Task: estimate the ML-DFT-r2SCAN result for orthorhombic Sc7Al3 [Immm].
Answer: G 43.4 GPa

Task: estimate the ML-r2SCAN+rVV10 result for monoclinic Ba3Si2N2 [P21/m].
Answer: formation energy -0.84 eV atom⁻¹

Q: What does ML-DFT-r2SCAN give for orthorhombic HfTiCr4Cu2Pt4 [Imm2]?
A: The G is 82 GPa.

Task: estimate the ML-r2SCAN+rVV10 result for melt-quenched amorphous HfLuOxNy (Hf:Lu = 64:36, O:N = 52:48) (remark: a learned potential made the glass).
Answer: mass density 9.90 g cm⁻³

Q: What does ML-r2SCAN+rVV10 give for orthorhombic Si6H10N2O4 [Ibam]?
A: The mh is 3.13 mₑ.

Task: estimate the ML-DFT-r2SCAN result for the monoclinic NbV2Pd8(001) surface [C2/m].
Answer: WF 4.58 eV

Task: estimate the ML-r2SCAN+rVV10 with HSE06 band edges result for Ca(111) on a MgO(001) substrate.
Answer: barrier height ΦBn 2.08 eV

Task: estimate the ML-r2SCAN with HSE06 band edges result for chromium incorporated on the copper sublattice (Cr_Cu) in monoclinic Cu2Ga2SeS3 [C2] (growth conditions most conducive to defect formation) (remark: further charges may be stable).
Answer: defect formation energy E^f for a mid-gap Fermi level 1.26 eV

Q: What does ML-r2SCAN+rVV10 give for melt-quenched amorphous Si0.96Zn0.04O1.96 (remark: a learned potential made the glass)?
A: The ΔE_form is -2.95 eV atom⁻¹.

Q: What does ML-DFT-r2SCAN give for Rh14IrBi [P4/mmm]?
A: The free-carrier plasma frequency is 5.11 eV.

Q: What does ML-DFT-r2SCAN give for the tetragonal LaAu4In(101) surface [P-421m]?
A: The WF is 4.14 eV.

Q: What does ML-DFT-r2SCAN give for cubic SrCa3Cl8 [Pm-3m]?
A: The static k value is 9.1.